Predictions of a model fitted to DFT for real and hypothetical materials (not calculations)

Within ML-r2SCAN meta-GGA, the neutral point defect V(Se) in orthorhombic ordered MgSe0.8Te0.2 (space group Immm, No. 71) (Se-rich conditions) is found to have a defect formation energy of 4.19 eV.
The neutral point defect V(Ga) in orthorhombic GaGdO3 (space group Pnma, No. 62) (Ga-rich conditions) was studied in ML-r2SCAN meta-GGA, where its defect formation energy equals 9.34 eV.
A neutral Te vacancy in Sr5Th4In4Te4S17 (space group Imm2) (Te-rich) was studied in ML-r²SCAN+rVV10, where its defect formation energy equals 0.34 eV.
Within ML-r²SCAN+U, the neutral point defect V(O) in hexagonal AlBiO6Te (space group P-6c2, No. 188) (O-rich conditions) is found to have a defect formation energy of 2.92 eV.